Task: estimate the ML-r2SCAN meta-GGA result for TbInO3 (P63cm).
Answer: E_CB2 − E_CB1 0.91 eV